Predictions of a model fitted to DFT for possibly hypothetical materials

compound & space group & functional & remark & result \\
\hline
Au(001) bonded to C-ended Ti3AlC(111) & - & ML-r2SCAN+rVV10 & this method failed a lab check & contact angle 10 degrees \\
Mg2NiAg5Au4O3 & Pm, monoclinic & ML-DFT-r2SCAN & - & Young's modulus 88 GPa \\
SbHgSe2Br & C2/m, monoclinic & ML-r2SCAN+rVV10 and PBEsol+U & - & strongest infrared line 81 cm-1 \\
Mg31ReC48 & Cm & ML-DFT-r2SCAN & - & elastic constant (C33) 215 GPa \\
MnHf7Zr8O32 & Fmm2, orthorhombic & ML-r2SCAN shifted to the HSE06 gap & - & predicted onset above band gap 0.179 eV \\
AgMg(110) on Li2SiO3(100) (lithium metasilicate structure) & - & ML-r2SCAN+rVV10 & this method failed a lab check & contact angle 123 degrees \\
Zn(NH3)2(NH2)F & P2_1/c, monoclinic & ML-r2SCAN+rVV10 shifted to the HSE06 gap & - & Abbe number 57.8 \\
Rb5BiW4S16 & Ibam, orthorhombic & ML-DFT-r2SCAN & - & density 4.05 g/cm³ \\
Y3Mg3Pt2Ag & P-62m & ML-DFT-r2SCAN & - & interband ε2 (3 eV) 8.1 \\
La2Pt4Zn3Al & P-4m2, tetragonal & ML-DFT-r2SCAN & - & interband ε2 (0.5 eV) 83 \\
K2Co2(MoO4)3 & P212121 & ML-r2SCAN+U & - & predicted least direct gap 3.04 eV \\
Zr3Ni2SrMg3 & P-62m & ML-DFT-r2SCAN & - & colour CIELAB (L*) 81.1 \\